Q: What does ML-HSE06 + SOC give for the interface of Ga₀.₀₆₂₅In₀.₉₃₇₅As with In₀.₃₇₅Al₀.₆₂₅As₀.₆₈₇₅Sb₀.₃₁₂₅ (substrate: InP(001)) (remark: this method failed a lab check)?
A: The valence band offset ΔEv (positive if lower in the second layer) is 0.01 eV.

Task: estimate the ML-r2SCAN+rVV10 result for Te₀.₃₇Se₀.₃₂Sn₀.₃₁ glass (remark: a learned potential made the glass).
Answer: formation energy -0.13 eV per atom

Task: estimate the ML-r2SCAN with hybrid band edges result for amorphous Ta1O2.14P0.24 on 4H-SiC (remark: a learned potential made the glass; this method failed a lab check).
Answer: conduction band offset ΔEc (positive if lower in the semiconductor) 0.45 eV

Task: estimate the ML-r2SCAN meta-GGA result for a Lu₃Si₅/GaP (001) stack.
Answer: interface energy 0.04 J/m²

Q: What does ML-r2SCAN+rVV10 with HSE06 band edges give for a hexagonal V₂AlC (0001) contact to tetragonal AuI (001) (remark: this method failed a lab check)?
A: The electron Schottky barrier is 1.71 eV.

Q: What does ML-r2SCAN with HSE06 band edges give for a ZrBi/InGaP₂ (001) stack (remark: this method failed a lab check)?
A: The electron Schottky barrier is 0.65 eV.

Task: estimate the ML-r2SCAN+rVV10 with HSE06 band edges result for a cubic La (110) contact to orthorhombic Sr₂Ta₂O₇ (010) (remark: this method failed a lab check).
Answer: electron Schottky barrier -0.01 eV

Task: estimate the ML-r2SCAN meta-GGA result for TaNbO₃(001) surface (Pmmn, #59).
Answer: work function φ 4.43 eV

Q: What does ML-r2SCAN+rVV10 with HSE06 band edges give for an orthorhombic CaSO₄ (010)/chalcopyrite-type CuPN₂ (101) stack?
A: The valence band offset ΔEv (positive if lower in the substrate) is -2.54 eV.

Task: estimate the ML-r2SCAN meta-GGA result for NiPd₂ZnSi₂ (Pnma, #62).
Answer: formation energy from the elements -0.46 eV per atom

Q: What does ML-r2SCAN meta-GGA give for a-SiO₂/a-HfO₂ (oxide layer: 75% P + 25% Ti) (remark: a learned potential made the glass; this method failed a lab check; the HfO2 is largely crystalline)?
A: The threshold voltage shift is -0.424 V.

Q: What does ML-r2SCAN meta-GGA give for Rh₃SrSe₂ (Immm, #71)?
A: The bulk resistivity at room temperature is 73 uOhm cm.

Task: estimate the ML-r2SCAN meta-GGA result for Mg₄Rh₅In(10-17) surface (R-3m, #166).
Answer: E_surf 1.77 J/m²

Q: What does ML-HSE06 + SOC give for the interface of In₀.₈₁₂₅Ga₀.₁₈₇₅As₀.₅P₀.₅ with AlSb₀.₃₁₂₅As₀.₆₈₇₅ (substrate: InP(001)) (remark: this method failed a lab check)?
A: The conduction band offset ΔEc (positive if lower in the first layer) is 0.67 eV.

Q: What does ML-r2SCAN+rVV10 give for the CuAu-type NbIr (110)/orthorhombic Rh₂O₃ (100) interface (remark: this method failed a lab check)?
A: The work of separation is 4.24 J/m².

Q: What does ML-r2SCAN meta-GGA give for Mn4Rh6CuAuIn4 (P21)?
A: The formation energy from the elements is -0.41 eV per atom.

Task: estimate the ML-r2SCAN meta-GGA result for Sn₀.₇₈P₀.₁₃Zn₀.₀₉O₁.₉₇ glass (remark: a learned potential made the glass).
Answer: εs 13.2

Task: estimate the ML-r2SCAN+rVV10 result for Si₀.₃₂La₀.₂₇B₀.₂₁K₀.₂O₁.₄₆ glass (remark: a learned potential made the glass).
Answer: Young modulus 51.0 GPa

Q: What does ML-r2SCAN meta-GGA give for Y₅Hf₄Al₆Ga₂₃ (P4/mbm, #127)?
A: The Drude plasma frequency is 3.33 eV.

Task: estimate the ML model of a dielectric-dependent hybrid + SOC result for LaGaO3/Na0.5Ag0.5SbO3 on CaTiO3(001) (remark: this method failed a lab check).
Answer: valence band offset ΔEv (positive if lower in the second layer) -0.84 eV

Q: What does ML-r2SCAN meta-GGA give for In₀.₅₉Nb₀.₂₆Sn₀.₁₅O₁.₈₄ glass (remark: a learned potential made the glass)?
A: The εs is 18.1.

Q: What does ML-r2SCAN meta-GGA give for dinickel boride(211) surface (I4/mcm, #140)?
A: The O adsorption energy (r2SCAN) is -0.51 eV.

Task: estimate the ML-DFT (PBEsol) result for Mn2Ir (Cmcm).
Answer: bulk resistivity at room temperature 35.0 uOhm cm

Task: estimate the ML-HSE06 + SOC result for the interface of In₀.₉₃₇₅Ga₀.₀₆₂₅As₀.₃₁₂₅P₀.₆₈₇₅ with Al₀.₃₇₅In₀.₆₂₅As (substrate: In₀.₁₈₇₅Ga₀.₈₁₂₅As(110)) (remark: this method failed a lab check).
Answer: valence band offset ΔEv (positive if lower in the second layer) -0.10 eV